Surrogate-model predictions

Task: estimate the ML-estimated r2SCAN+rVV10 result for the Ir(111)/TbAs(100) interface.
Answer: interface separation energy 2.96 J/m2

Task: estimate the ML-estimated r2SCAN+rVV10 result for Pm-3m HoRh(100) on P4/nmm BaHCl(001) (remark: this method failed a lab check: work of separation).
Answer: interface separation energy 0.67 J/m2

Task: estimate the ML-estimated r2SCAN+rVV10 result for R-3m HgIn(10-14) on Pmn21 Cu2CdSiS4(010) (remark: this method failed a lab check: work of separation).
Answer: interface separation energy 0.58 J/m2

Q: What does ML-estimated r2SCAN+rVV10 give for the ZrSi₂(001)/TiRu(110) interface?
A: The interface separation energy is 3.9 J/m2.

Task: estimate the ML-estimated r2SCAN+rVV10 result for Pm-3m CuAu3(110) on F-43m InP(110) (remark: this method failed a lab check: work of separation).
Answer: interface separation energy 1.86 J/m2

Task: estimate the ML-estimated r2SCAN+rVV10 result for I4/mmm Pa(101) on P-4m2 AlInP2(100) [zincblende (110)] (remark: this method failed a lab check: work of separation).
Answer: interface separation energy 2.39 J/m2

Q: What does ML-estimated r2SCAN+rVV10 give for Pnma NiSi(001) on P4/nmm ZrS(001)?
A: The interface separation energy is 1.19 J/m2.

Task: estimate the ML-estimated r2SCAN+rVV10 result for Cmcm Sr3Sn2O7(100) on P-3m1 SrMg2Sb2(0001).
Answer: interface separation energy 1.23 J/m2

Task: estimate the ML-estimated r2SCAN+rVV10 result for the TmTl(100)/YF₃(010) interface (remark: this method failed a lab check: work of separation).
Answer: interface separation energy 1.03 J/m2

Task: estimate the ML-estimated r2SCAN+rVV10 result for Im-3m Mo(110) on Fm-3m K2SiF6(110) (remark: this method failed a lab check: work of separation).
Answer: interface separation energy 0.39 J/m2

Task: estimate the ML-estimated r2SCAN+rVV10 result for the HfSi₂(010)/SrCaSi(001) interface (remark: this method failed a lab check: work of separation).
Answer: interface separation energy 1.67 J/m2

Q: What does ML-estimated r2SCAN+rVV10 give for the Au(111)/V(111) interface?
A: The interface separation energy is 3.57 J/m2.

Task: estimate the ML-estimated r2SCAN+rVV10 result for the AuSn₄(001)/Al₅C₃N(0001) interface (remark: this method failed a lab check: work of separation).
Answer: interface separation energy 0.71 J/m2

Q: What does ML-estimated r2SCAN+rVV10 give for NiAl(110) on SnO(001) (remark: this method failed a lab check: a work of adhesion's change between two substrates)?
A: The work of interfacial separation per unit area is 0.94 J/m2.

Q: What does ML-estimated r2SCAN+rVV10 give for the TaIr₃(110)/Y₄C₅(010) interface?
A: The interface separation energy is 4.26 J/m2.

Q: What does ML-estimated r2SCAN+rVV10 give for the LiTa₃O₈(110)/cubic GeTe(110) interface?
A: The interface separation energy is 0.41 J/m2.

Task: estimate the ML-estimated r2SCAN+rVV10 result for the MnPt(001)/CrB(111) interface.
Answer: interface separation energy 3.96 J/m2

Q: What does ML-estimated r2SCAN+rVV10 give for the Ti₃AlC(110)/AlSb(110) interface (remark: this method failed a lab check: work of separation)?
A: The interface separation energy is 3.14 J/m2.

Task: estimate the ML-estimated r2SCAN+rVV10 result for F-43m TiCoSb(110) on P21/c XeF4(10-2).
Answer: interface separation energy 4.01 J/m2

Task: estimate the ML-estimated r2SCAN+rVV10 result for the PtAl(110)/BaMoO₃(110) interface.
Answer: interface separation energy 1.64 J/m2

Task: estimate the ML-estimated r2SCAN+rVV10 result for the IrGe₄(0001)/PtSn₂(111) interface.
Answer: interface separation energy 1.62 J/m2

Task: estimate the ML-estimated r2SCAN+rVV10 result for P-6m2 LiPd(0001) on P63/m Ca5P3O12F(10-11) (remark: this method failed a lab check: work of separation).
Answer: interface separation energy 1.17 J/m2

Task: estimate the ML-estimated r2SCAN+rVV10 result for the Ta₄N₅(100)/CoGa₃(001) interface.
Answer: interface separation energy 2.48 J/m2

Task: estimate the ML-estimated r2SCAN+rVV10 result for the Nb₄O₅(201)/RhSi(111) interface.
Answer: interface separation energy 2.47 J/m2